Neural-network predictions for materials that may not exist (not first-principles results)

With ML-DFT-PBEsol, we obtain for the (110) surface of Ba2ZnN (space group P-1) a work function φ of 2.2 eV.
Calculations on FeTi8Sn7F48 (space group I4/mmm) with ML-PBE0 yield a predicted energy band gap of 3.4 eV.
With ML-r²SCAN+rVV10 with HSE06 band edges, we obtain for 1L-SnS/Ta(111) (remark: this method failed a lab check) a Schottky barrier Φn of 0.9 eV.
Calculations on Y6AgAl (space group I4/mmm) with ML-r²SCAN, from the Fermi surface yield an average plasma frequency ωp of 2.0 eV.
Calculations on V_Ag migration in Mo6AgC (space group R-3) (path: the easiest) with ML-r²SCAN on a learned potential's paths yield a diffusion barrier of 1.0 eV.
Calculations on the (2-1-11) facet of Ti6NO2 (space group P-31m) with ML-RPBE yield a ΔE_H (RPBE) of -1.1 eV.
With ML-DFT (r2SCAN), we obtain for NiRhPdZn (space group I-4m2) a predicted energy band gap of 0.0 eV.
Calculations on Cu16Mn3Pd2 (space group Fm-3m) with ML-DFT (r2SCAN) yield an E_form of -0.1 eV/atom.
With ML-DFT (r2SCAN), we obtain for Li4In6ReW3 (space group R-3m) a shear modulus of elasticity of 47 GPa.
Calculations on Cd2(PO4)(OH) (space group P-1) with ML-DFT (r2SCAN) yield an electron effective mass m* of 0.4 m₀.
With ML-DFT (r2SCAN), we obtain for the (010) surface of Be2ZnGe2O7 (space group C2/c) (from the bulk band edges) an ionization energy of 7.7 eV.
Calculations on Na(110) deposited on MgAl2O4(001) (spinel type) with ML-r²SCAN+rVV10 with HSE06 band edges yield a Schottky barrier Φn of 1.7 eV.
With ML-r²SCAN+rVV10, we obtain for the (0001) facet of magnesium selenide (space group P63/m) an ionization energy of 6.3 eV.
With ML-DD-r²SCANH with spin-orbit coupling, we obtain for cadmium chloride hydroxide (space group P-4) a predicted energy band gap of 5.2 eV.
Calculations on InAs0.375P0.625/In0.625Al0.1875Ga0.1875As0.5Sb0.5 on GaSb(001) with ML-HSE06+SOC (remark: this method failed a lab check) yield a conduction band lineup (In0.625Al0.1875Ga0.1875As0.5Sb0.5 measured from InAs0.375P0.625) of 0.3 eV.
Calculations on Ba2ZnBiSb (space group P21/m) with ML-r²SCAN and r²SCAN+rVV10 yield an εs of 19.